Surrogate-model predictions

MgO (magnesium monoxide), Cl_O–C_Mg pair
functional: surrogate hybrid DFT (HSE06)
remark: shallow levels aren't counted
(-/2-) thermodynamic transition level below the conduction band edge: 0.71 eV

AlN (aluminium nitride), Nᵢ–Mo_Al pair
functional: ML-predicted hybrid DFT (HSE06)
remark: shallow levels aren't counted
(2-/3-) thermodynamic transition level above the valence band edge: 5.34 eV

wurtzite GaN (P63mc), Li on Ga's site next to Te on N's site
functional: ML-predicted hybrid DFT (HSE06)
remark: shallow levels aren't counted
(2+/+) thermodynamic transition level below the conduction band edge: 2.35 eV

rhombohedral perovskite lanthanum aluminium oxide, Mg_La–F_O pair
functional: estimated hybrid DFT (HSE06)
association energy for (F_O–Mg_La)⁰ formed from F_O⁺ + Mg_La⁻ (isolated defects minus complex): 0.39 eV